Machine-learning estimates for materials that may not exist (not simulated directly):

1. La5Se4S (I4/mmm): ML-HSE06 hybrid DFT predicted E_g^SOC 0.00 eV
2. ScRuZn (I4mm): ML-r2SCAN meta-GGA resistivity–mean free path product along the best axis 12.2 ×10⁻¹⁶ Ω m²
3. YScN2 (R-3m): ML-r2SCAN meta-GGA linear pressure coefficient of E_g -11 meV/GPa
4. Cu2RhIn (P4/mmm): ML-r2SCAN meta-GGA ħω of the lowest plasmon 12.9 eV
5. CoGaCr2O6 (C2/c): ML-r²SCAN+U modulus of elasticity 251 GPa
6. ArLi2TaTe4Pb (P-1): ML-r²SCAN+rVV10 shifted to the HSE06 gap optical birefringence at 589 nm 0.74
7. (02-21) CaGe7P12 surface (R-3): ML-r2SCAN meta-GGA average surface stress (f_xx + f_yy)/2 (positive in tension) 0.50 N/m
8. GeSb3 (R-3m): ML-r²SCAN+rVV10 reflectance at a wavelength of 633 nm 68.9 %